Rough figures, taken from calculations and perturbed at random.

Next is S on O's site next to Sn on Zn's site in wurtzite ZnO (P63mc), where approximate r²SCAN puts the E_rel (lowest found at r = 3.79 Å, q = +2, zero at the nearest pair) at 0.2 eV.
Question: For a nearest-neighbor Sn(C)–Sn(C) pair in C (Fd-3m) (remark: Sn_C–Sn_C(0) may not be converged), what is the E_bind for neutral pair from neutral constituents (> 0 is attractive) in approximate HSE06? Answer: about -4.45 eV.
Estimated energy to transfer the dopant from the In0.5Ga0.5P interior to the interface for Sc_Al, Sc_Ga or Sc_In at the In0.5Al0.5P/In0.5Ga0.5P(001) interface (1.55 x 10^14 cm^-2) (approximate HSE06): -0.1 eV.
As for a nearest-neighbor N(C)–N(C) pair in 3C-SiC, the E_bind for neutral pair from neutral constituents (> 0 is attractive) with approximate HSE06 comes out at about -0.74 eV.
Approximate r²SCAN E_rel (lowest found at r = 4.52 Å, q = +1, zero at the nearest pair) for a nearest-neighbor Vac(Si)–N(Si) pair in diamond cubic Si (Fd-3m): 1.63 eV.
In approximate HSE06, the E_bind for neutral pair from neutral constituents (> 0 is attractive) associated with a nearest-neighbor Y(Al)–Si(Al) pair in α-Al2O3 (R-3c) is about 0.38 eV.
Using approximate r²SCAN+rVV10 with HSE06 band edges, we find that the Ev(BiBrTe) - Ev(MoTe2) for the 2D heterostructure molybdenum ditelluride/BiBrTe (remark: this method failed a lab check: barrier for holes) is -1.03 eV.
The approximate r²SCAN data give the 2D migration barrier in the (0 0 1) plane for B migration by the interstitial mechanism in Si2N2O (Cmc21, orthorhombic, charge -1) as about 2.73 eV.
What does approximate r²SCAN+rVV10 with HSE06 band edges give for the Ec(CaMg2As2) - Ec(AlInP2) of the CaMg2As2(10-11) (P-3m1)/AlInP2(100) (P-4m2) [zincblende (110)] interface? 0.69 eV.
If approximate HSE06 is used for a nearest-neighbor Sn(C)–Be(C) pair in diamond (C), the resulting E_bind for EF at midgap (> 0 is attractive) is about 3.70 eV.
